Neural-network predictions for materials that may not exist

As1 Na1 O5 Sn1(111̄) surface [C2/c, monoclinic], from the bulk band edges by ML-r2SCAN => ionization potential 7.47 eV
F8 Mn1 Y2(001) surface [C2/m, monoclinic], from the bulk band edges by ML-HSE06 => ionization potential 7.80 eV
wolframite-type NiWO₄(111̄) surface, from the bulk band edges by ML-r2SCAN => ionization potential 7.42 eV
Na1 Rb1 Te1(102) surface [P4/nmm, tetragonal], from the bulk band edges by ML-HSE06 => ionization potential 4.32 eV